Neural-network predictions for known or invented materials (not calculations)

compound; space group; theory; hole polaron binding energy [meV]
rhombohedral NiGa2O4; R3m; ML-DFT-r2SCAN; 327
SrBeH4; Cmc21; ML-DFT-r2SCAN; 209
triclinic RhSi3P2; P1; ML-DFT-r2SCAN; 4.4
orthorhombic Ba3GeTe2Se9; Pnma; ML-r²SCAN+rVV10 and r²SCAN; 36
cubic MgSe; F-43m; ML-r²SCAN+rVV10 and r²SCAN; 78
orthorhombic Pb15HfO17; Pmm2; ML-r²SCAN+rVV10 and r²SCAN; 118
NaMo2RhW6S18; P21; ML-DFT-r2SCAN; 3.2
Sr3SbN; Pm-3m; ML-DFT-r2SCAN; 35
LiGaSe2; P-4m2; ML-r²SCAN+rVV10 and r²SCAN; 39
rhombohedral Ga6MoO12; R-3; ML-DFT-r2SCAN; 321
tetragonal CsCeGeS4; I-4; ML-r²SCAN+rVV10 and r²SCAN; 147
orthorhombic NiTe2O5; Pnma; ML-DFT-r2SCAN; 197